Predictions of a model fitted to DFT (not first-principles results)

ML-HSE run on RbAg3S2 in C2/m, Ba on Rb's site (remark: further charges may be stable) finished: donor level (+1/0) above Ev = 1.12 eV
ML-r2SCAN with HSE06 band edges run on Sr2PdO3 in C2/c, oxygen self-interstitial (remark: further charges may be stable) finished: donor level (+1/0) above Ev = 0.42 eV